Estimates from a network trained on simulations for real and hypothetical materials:

Within ML-r2SCAN+rVV10, tetragonal AsCu2RaSb [#129] is found to have a plasma energy ħω_p of 4.42 eV.
Within ML-r2SCAN+rVV10, from the Fermi surface, orthorhombic AgCa3Ir2La4Pt6 [#71] is found to have an average plasma frequency ω_p of 2.81 eV.